Machine-learning estimates, not calculations

| compound | symmetry | case | method | remark | result |
|---|---|---|---|---|---|
| MgO | Fm-3m | Al on Mg's site next to Fe on Mg's site | ML-predicted HSE | shallow levels aren't counted | E(3+/2+) - E_VBM 0.21 eV |
| 4H-SiC | #186 | (N_i–Sc_Si) defect complex | ML-predicted HSE | - | binding energy (positive = bound) for Sc_Si′ + N_i^× → (Sc_Si–N_i)′ 0.58 eV |
| baddeleyite (ZrO2) | - | (Vac_O–Vac_O) defect complex | ML-predicted HSE | - | binding energy (positive = bound) for Vac_O^•• + Vac_O^•• → (Vac_O–Vac_O)^•••• -0.45 eV |
| rutile SnO2 | P42/mnm | In on Sn's site next to Mn on Sn's site | surrogate HSE | - | binding energy (positive = bound) for neutral defects 1.15 eV |
| 2H-WS2 | - | (Si_W–Cl_S) defect complex | surrogate HSE | - | binding energy (positive = bound) for neutral defects 1.76 eV |
| wurtzite GaN | - | (O_i–Si_Ga) defect complex | estimated HSE | - | binding energy (positive = bound) for Si_Ga^• + O_i′′ → (Si_Ga–O_i)′ 0.96 eV |
| c-BN | - | interstitial vanadium atom paired with S replacing N | ML-predicted HSE | shallow levels aren't counted | E(+/0) - E_VBM 4.13 eV |
| zinc-blende ZnTe | - | (Fe_i–Hf_Zn) defect complex | ML-predicted HSE | shallow levels aren't counted | E(2+/0) - E_VBM 1.4 eV |
| hexagonal La2O3 | #164 | (Ni_i–S_O) defect complex | surrogate HSE | - | binding energy (positive = bound) for neutral defects 0.56 eV |
| θ-Al2O3 | - | (Si_O–Sc_Al) defect complex | estimated HSE | - | binding energy (positive = bound) for Sc_Al^× + Si_O′′ → (Sc_Al–Si_O)′′ 0.46 eV |
| wurtzite AlN | #186 | (Li_i–Vac_Al) defect complex | ML-predicted HSE | - | binding energy (positive = bound) for Vac_Al′′′ + Li_i^• → (Vac_Al–Li_i)′′ 3.89 eV |
| cubic Y2O3 | - | (Fe_i–C_O) defect complex | estimated HSE | - | binding energy (positive = bound) for C_O′′ + Fe_i^× → (C_O–Fe_i)′′ 0.66 eV |
| rutile GeO2 | P42/mnm | Be on Ge's site next to Be on Ge's site | ML-estimated HSE | shallow levels aren't counted | E_CBM - E(−/2−) 2.23 eV |
| rutile TiO2 | P42/mnm | In on Ti's site next to interstitial Be | surrogate HSE | shallow levels aren't counted | E(2+/+) - E_VBM 0.25 eV |
| HfSiO4 | I41/amd | Al on Hf's site next to Sn on Si's site | ML-estimated HSE | - | binding energy (positive = bound) for neutral defects 0.55 eV |
| C | Fd-3m | Si on C's site next to interstitial Be | surrogate HSE | - | binding energy (positive = bound) for neutral defects 0.08 eV |
| quartz (SiO2) | #154 | (Na_i–P_O) defect complex | ML-estimated HSE | - | binding energy (positive = bound) for P_O^• + Na_i^• → (P_O–Na_i)^•• -0.99 eV |
| zinc-blende GaAs | #216 | (Li_Ga–C_As) defect complex | ML-HSE | - | binding energy (positive = bound) for E_F at midgap -0.54 eV |
| Cu2O | #224 | (S_O–C_O) defect complex | ML-HSE | shallow levels aren't counted | E(+/0) - E_VBM 0.46 eV |
| HfZrO4 | #7 | (Y_Hf–Mn_Hf) defect complex, modeled as an ordered alloy | ML-HSE | shallow levels aren't counted | E(0/−) - E_VBM 1.19 eV |
| monoclinic Ga2O3 | - | (N_i–Ti_Ga) defect complex | estimated HSE | - | binding energy (positive = bound) for Ti_Ga^• + N_i^•• → (Ti_Ga–N_i)^••• -1 eV |
| 2H-MoS2 | - | (Si_Mo–B_Mo) defect complex | ML-estimated HSE | - | binding energy (positive = bound) for B_Mo′′ + Si_Mo′ → (B_Mo–Si_Mo)′′′ 0.01 eV |
| cubic AlAs | - | (Cu_i–Be_i) defect complex | ML-estimated HSE | shallow levels aren't counted | E(+/−) - E_VBM 1.92 eV |
| ceria (cerium dioxide) | Fm-3m | Be at the Ce position adjacent to Ge at the Ce position | ML-predicted HSE | - | binding energy (positive = bound) for Be_Ce′′ + Ge_Ce^× → (Be_Ce–Ge_Ce)′′ 0.51 eV |